# Properties predicted by machine learning for materials that may not exist (not first-principles results)

MoNiO3 (Pm); ML-r²SCAN+U; formation energy -1.6 eV per atom
amorphous zirconia/W3Sr interface; ML-r2SCAN (remark: a learned potential made the glass; this method failed a lab check); effective work function 3.5 eV
GaN (F-43m), Ir on N's site; ML-r²SCAN with HSE06 band edges (remark: further charges may be stable); transition level above valence band (+1/0) 1.6 eV
Ir(111) on Li2O(111) (antifluorite structure); ML-r²SCAN+rVV10 with HSE06 band edges; electron barrier 5.5 eV